crystal & symmetry & system & method & remark & result \\
\hline
PdSe2 monolayer/NiTe2 & - & - & ML-r2SCAN+rVV10 with HSE06 band edges & this method failed a lab check & electron barrier 0.92 eV \\
HfS2 monolayer/Ta2Se & - & - & ML-r2SCAN+rVV10 & - & unrelaxed work of separation 0.38 J/m² \\
Ba2Zn3Cd3Hg2S10 & P21 & (301) surface & ML-r2SCAN+rVV10 & - & surface energy 0.59 J/m2 \\
Pm (0001)/TlInSe2 (110) stack & - & - & ML-r2SCAN+rVV10 & this method failed a lab check & work of separation 1.71 J/m² \\
NbRu (110)/La2Si2O7 (011) stack & - & - & ML-r2SCAN+rVV10 & this method failed a lab check & work of separation 1.35 J/m² \\
CaNi(SeO3)2(100) & No. 15 & from the bulk band edges & ML-DFT-HSE06 & - & ionization energy 7.31 eV \\
RhNi2B2 & No. 11 & - & ML-DFT-r2SCAN & - & predicted band gap 0.00 eV \\
a-Ta0.7In0.3O2.2/GaN & - & - & ML-r2SCAN with hybrid band edges & a learned potential made the glass; this method failed a lab check & electron barrier 0.92 eV \\